Neural-network predictions for materials that may not exist (not calculations):

Calculations on the dilute limit of Se doping in Ag (Fm-3m) with ML-DFT-r2SCAN yield a heat of solution from its element of 0.14 eV.
With ML-DFT-r2SCAN, we obtain for the dilute limit of Pd doping in Hf (P6<sub>3</sub>/mmc) a heat of solution from its element of -0.31 eV.
With ML-DFT-r2SCAN, we obtain for the dilute limit of In doping in Zr (P6/mmm) a heat of solution from its element of -0.85 eV.
With ML-DFT-r2SCAN, we obtain for the dilute limit of Si doping in Al (P6<sub>3</sub>/mmc) a heat of solution from its element of 0.67 eV.